Estimated by a model fitted to DFT

zinc-blende boron arsenide in No. 216, germanium hopping between interstitial positions, charge state +4 / ML-HSE06 hybrid DFT / migration barrier 2.72 eV
zinc-blende ZnS in No. 216, silicon hopping between interstitial positions, charge state +4 / ML-r2SCAN meta-GGA / migration barrier 2.07 eV
4H-silicon carbide in No. 186, hafnium hopping between interstitial positions, charge state +1 / ML-predicted HSE06 hybrid DFT / migration barrier 2.18 eV
rutile germanium dioxide in No. 136, indium hopping between interstitial positions, charge state +1 / ML-r2SCAN meta-GGA / migration barrier 0.71 eV
HfSiO4 in I41/amd, vanadium migration by the interstitial mechanism, zircon-type, charge +1 / surrogate r2SCAN meta-GGA / migration barrier 0.89 eV
SiGe in F-43m, Ag migration by the interstitial mechanism, ordered zinc-blende, charge 0 / estimated HSE06 hybrid DFT / migration barrier 0.5 eV
bixbyite yttrium oxide in No. 206, lutetium hopping between interstitial positions, charge state +3 / estimated HSE06 hybrid DFT / migration barrier 1.94 eV
zircon-type ZrSiO4 in No. 141, titanium hopping between interstitial positions, charge state 0 / surrogate r2SCAN meta-GGA / migration barrier 0.64 eV